Surrogate-model predictions

Within estimated HSE06, a rhenium–lithium defect pair (Re_C–Li_i) in carbon [Fd-3m, cubic] is found to have an E_bind ((Re_C-Li_i)^+3 formed from Re_C^+2 + Li_i^+1, positive means attraction) of -0.64 eV. A copper–hafnium defect pair (Cu_La–Hf_La) in hexagonal lanthanum(III) oxide was studied in ML-HSE06 (remark: shallow levels aren't counted), where its E(0/-1) - E_VBM equals 1.78 eV. Within ML-predicted HSE06, a manganese–nitrogen defect pair (Mn_i–N_i) in 4H-carborundum is found to have an E_bind ((Mn_i-N_i)^-1 formed from Mn_i^0 + N_i^-1, positive means attraction) of 1.37 eV. A boron–molybdenum defect pair (B_W–Mo_W) in 2H-tungsten(IV) selenide was studied in ML-HSE06, where its E_bind (Fermi level in the middle of the gap, positive means attraction) equals -0.07 eV. Within ML-estimated HSE06, a tantalum–tantalum defect pair (Ta_Zr–Ta_Zr) in monoclinic zirconium oxide [P2_1/c, monoclinic] is found to have an E_bind ((Ta_Zr-Ta_Zr)^0 formed from Ta_Zr^0 + Ta_Zr^0, positive means attraction) of 0.16 eV. Within ML-estimated HSE06, a boron–manganese defect pair (B_In–Mn_Ga) in indium gallium zinc oxide [P2/m, monoclinic] (atomically ordered alloy) (remark: shallow levels aren't counted) is found to have an E(+1/0) - E_VBM of 1.22 eV. Within estimated HSE06, I at the N position adjacent to Zn at the B position in h-boron nitride [P6_3/mmc] is found to have an E_bind ((I_N-Zn_B)^0 formed from I_N^+1 + Zn_B^-1, positive means attraction) of 2.19 eV. Within ML-estimated r2SCAN, Mn migration by the interstitial mechanism in GeO2 [P3121] (α-quartz, charge +3) is found to have a migration barrier of 0.38 eV. A tungsten–lithium defect pair (W_Hf–Li_i) in monoclinic hafnium dioxide was studied in estimated HSE06, where its E_bind (neutral pair from neutral constituents, positive means attraction) equals 1.06 eV. Cd migration by the vacancy mechanism in SnO2 [P42/mnm] (rutile, on Sn's site, paired with a vacancy of Sn, charge -6) was studied in ML-predicted r2SCAN, where its migration barrier equals 2.07 eV. Within ML-HSE06, La on Zr's site next to interstitial C in HfZrO4 [Pc] (an ordered alloy) is found to have an E_bind ((La_Zr-C_i)^-3 formed from La_Zr^-1 + C_i^-2, positive means attraction) of 0.17 eV. Within ML-predicted HSE06, Cu on Zn's site next to Sn on Zn's site in zinc-blende ZnSe [F-43m] (remark: shallow levels aren't counted) is found to have an E(+1/-1) - E_VBM of 1.94 eV. Interstitial vanadium diffusion in zircon-type ZrSiO4 (singly positive) was studied in surrogate r2SCAN, where its migration barrier equals 0.84 eV. Within ML-HSE06, an oxygen–carbon defect pair (O_N–C_i) in w-aluminium nitride (remark: shallow levels aren't counted) is found to have an E(0/-1) - E_VBM of 2.99 eV. B on In's site next to C on In's site in CuAu-I ordered InGaAs2 [P-4m2] (an ordered alloy) was studied in estimated HSE06, where its E_bind ((B_In-C_In)^+1 formed from B_In^0 + C_In^+1, positive means attraction) equals -0.07 eV. A hafnium–phosphorus defect pair (Hf_Ti–P_O) in tetragonal strontium titanium oxide was studied in surrogate HSE06 (remark: shallow levels aren't counted), where its E(+5/+3) - E_VBM equals 1.85 eV. Within ML-HSE06, a platinum–cobalt defect pair (Pt_Si–Co_i) in elemental silicon-I (remark: shallow levels aren't counted) is found to have an E_CBM - E(+1/0) of 0.66 eV. A fluorine–tin defect pair (F_O–Sn_Al) in corundum (aluminium oxide) was studied in ML-predicted HSE06 (remark: shallow levels aren't counted), where its E(+2/0) - E_VBM equals 4.84 eV. A phosphorus–scandium defect pair (P_N–Sc_Si) in beta-trisilicon tetranitride was studied in ML-predicted HSE06, where its E_bind (Fermi level at the valence band maximum, positive means attraction) equals 3.61 eV. Within ML-HSE06, Fe on W's site next to interstitial Cu in 2H-WS2 [P63/mmc] is found to have an E_bind ((Fe_W-Cu_i)^-1 formed from Fe_W^-2 + Cu_i^+1, positive means attraction) of 1.34 eV. Within estimated HSE06, a copper–manganese defect pair (Cu_i–Mn_i) in cubic gallium(III) arsenide is found to have an E_bind (Fermi level in the middle of the gap, positive means attraction) of 0.2 eV. A vacancy–chlorine defect pair (V_Y–Cl_i) in cubic yttrium(III) oxide was studied in ML-estimated HSE06, where its E_bind ((V_Y-Cl_i)^-2 formed from V_Y^-3 + Cl_i^+1, positive means attraction) equals 2.68 eV. Within ML-predicted HSE06, a carbon–fluorine defect pair (C_i–F_i) in zinc-blende GeSi [F-43m, cubic] (atomically ordered alloy) (remark: shallow levels aren't counted) is found to have an E(0/-1) - E_VBM of 0.5 eV. Within ML-estimated r2SCAN, Ni_i diffusion in zinc-blende aluminium arsenide (singly positive) is found to have a migration barrier of 0.33 eV.